Estimated by a model fitted to DFT

Calculations on Ni2Si(001) [Pnma] with a CoSi(110) [P213] overlayer with estimated r2SCAN+rVV10 yield a work of separation of 3.53 J/m2.

With estimated r2SCAN+rVV10, we obtain for I4/mmm In(101) on P63/mmc PtSn(10-11) a work of separation of 2.37 J/m2.

Calculations on CdTe(110) [F-43m] with a Be(0001) [P63/mmc] overlayer with estimated r2SCAN+rVV10 (remark: this method failed a lab check: work of separation) yield a work of separation of 0.61 J/m2.

With estimated r2SCAN+rVV10, we obtain for K2O(111) [Fm-3m] with a Te2O5(100) [P21] overlayer a work of separation of 0.98 J/m2.

With estimated r2SCAN+rVV10, we obtain for La2O2S(01-11) [P-3m1] with a Hf3Si2(111) [P4/mbm] overlayer (remark: this method failed a lab check: work of separation) a work of separation of 1.63 J/m2.

Calculations on Fd-3m LaNi2(111) on Pm-3m Na3OCl(110) with estimated r2SCAN+rVV10 (remark: this method failed a lab check: work of separation) yield a work of separation of 1.11 J/m2.

With estimated r2SCAN+rVV10, we obtain for Rh(001) bonded to KBr(001) (remark: this method failed a lab check: a work of adhesion's change between two substrates) a work of separation of 0.63 J/m2.

Calculations on LiAlSi(110) [F-43m] with a ZnSe(100) [F-43m] overlayer with estimated r2SCAN+rVV10 yield a work of separation of 0.92 J/m2.

Calculations on Nb2B3(010) [Cmcm] with a Nb3Au(110) [Pm-3n] overlayer with estimated r2SCAN+rVV10 yield a work of separation of 4.7 J/m2.

With estimated r2SCAN+rVV10, we obtain for Al(111) bonded to Ta2C(0001) (remark: this method has passed no lab check, and failed one on pairs that react) a work of separation of 4.05 J/m2.

With estimated r2SCAN+rVV10, we obtain for AgCd2GaS4(100) [Pmn21] with a LaH2(111) [Fm-3m] overlayer (remark: this method failed a lab check: work of separation) a work of separation of 1.57 J/m2.

With estimated r2SCAN+rVV10, we obtain for P-3m1 Ta2C(0001) on I-42m Cu2ZnSiTe4(103) (remark: this method failed a lab check: work of separation) a work of separation of 2.62 J/m2.

Calculations on V3B4(001) [Immm] with an YNi2(110) [Fd-3m] overlayer with estimated r2SCAN+rVV10 yield a work of separation of 4.38 J/m2.

With estimated r2SCAN+rVV10, we obtain for AlO2H(100) [Pnma] with a MoB(001) [I41/amd] overlayer (remark: this method failed a lab check: work of separation) a work of separation of 0.39 J/m2.

Calculations on SrGa2Te4(010) [Cccm] with a Mo3Ga(111) [Pm-3n] overlayer with estimated r2SCAN+rVV10 (remark: this method failed a lab check: work of separation) yield a work of separation of 1.52 J/m2.

With estimated r2SCAN+rVV10, we obtain for TlAgTe(001) [Pnma] with a TaNi3(001) [Pmmn] overlayer (remark: this method failed a lab check: work of separation) a work of separation of 2.06 J/m2.

With estimated r2SCAN+rVV10, we obtain for ZrS2(0001) [P-3m1] with a TmIn3(111) [Pm-3m] overlayer (remark: this method failed a lab check: work of separation) a work of separation of 0.95 J/m2.

Calculations on Ir3Si(101) [I4/mcm] with a Ta3AlC2(0001) [P63/mmc] overlayer with estimated r2SCAN+rVV10 yield a work of separation of 6.38 J/m2.

With estimated r2SCAN+rVV10, we obtain for ZnSiAs2(110) [I-42d] with a CuTe(001) [Pmmn] overlayer (remark: this method failed a lab check: work of separation) a work of separation of 0.24 J/m2.

Calculations on La(111) bonded to Pd2Si(10−11) with estimated r2SCAN+rVV10 (remark: this method has passed no lab check, and failed one on pairs that react) yield a work of separation of 3.03 J/m2.

Calculations on NiAl(110) [Pm-3m] with an YSi(111) [Cmcm] overlayer with estimated r2SCAN+rVV10 yield a work of separation of 2.3 J/m2.

Calculations on Ti3AlN(110) [Pm-3m] with a SrMg(110) [Pm-3m] overlayer with estimated r2SCAN+rVV10 yield a work of separation of 2.19 J/m2.

Calculations on CsCuO(110) [Cmcm] with a TaGe2(0001) [P6222] overlayer with estimated r2SCAN+rVV10 (remark: this method failed a lab check: work of separation) yield a work of separation of 0.5 J/m2.

Calculations on Fd-3m CoCr2O4(111) on P2/c NiWO4(120) with estimated r2SCAN+rVV10 yield a work of separation of 1.37 J/m2.

Calculations on Pm-3m SrTiO3(110) on Pnma Ca3SiO(001) with estimated r2SCAN+rVV10 yield a work of separation of 1.11 J/m2.

With estimated r2SCAN+rVV10, we obtain for NiAl(110) bonded to BaWO4(101) (remark: this method failed a lab check: a work of adhesion's change between two substrates) a work of separation of 0.47 J/m2.

Calculations on Fm-3m Au(111) on P4/nmm AgLaOS(001) with estimated r2SCAN+rVV10 (remark: this method failed a lab check: work of separation) yield a work of separation of 1.48 J/m2.

With estimated r2SCAN+rVV10, we obtain for CaMg2As2(0001) [P-3m1] with an Al(111) [Fm-3m] overlayer (remark: this method failed a lab check: work of separation) a work of separation of 0.81 J/m2.

Calculations on Ag(001) bonded to Sr-terminated SrZrO3(101) with estimated r2SCAN+rVV10 (remark: this method failed a lab check: a work of adhesion's change between two substrates) yield a work of separation of 0.74 J/m2.

With estimated r2SCAN+rVV10, we obtain for VB2(10-11) [P6/mmm] with a Ru(0001) [P63/mmc] overlayer a work of separation of 4.15 J/m2.

Calculations on CsCuO(010) [Cmcm] with a 4H SiC(10-10) overlayer with estimated r2SCAN+rVV10 yield a work of separation of 0.78 J/m2.

With estimated r2SCAN+rVV10, we obtain for Os(0001) on SrO-ended SrTiO3(001) (cubic perovskite structure) (remark: this method failed a lab check: a work of adhesion's change between two substrates) a work of separation of 0.78 J/m2.